{"formula": "amorphous Co68Ta17Al15 oxide", "xc": "ML-r2SCAN+rVV10", "remark": "a learned potential made the glass", "E_form [eV per atom]": -2.27}
{"formula": "amorphous Si82K18 oxide", "xc": "ML-r2SCAN+rVV10", "remark": "a learned potential made the glass", "E_form [eV per atom]": -2.91}